Rough figures, taken from calculations and perturbed at random

Crystal  Symmetry  Case  Functional  Remark  (2+/+) double donor level above the valence band [eV]
hexagonal gallium(III) nitride  -  As-Fe pair (As_N–Fe_Ga)  approximate HSE06 hybrid DFT  -  -0.09
polar orthorhombic hafnium dioxide  Pca21  F-Mg pair (F_O–Mg_Hf)  approximate HSE06 hybrid DFT  the host may rearrange around F_O–Mg_Hf(+2); a lower state of F_O–Mg_Hf(+2) may be missing; the host may rearrange around F_O–Mg_Hf(+1)  0.27